According to ML-RPBE, the (103) facet of SmAu₃Ge (space group P4mm, no. 99) has a *OH adsorption energy ΔE from RPBE of -0.78 eV.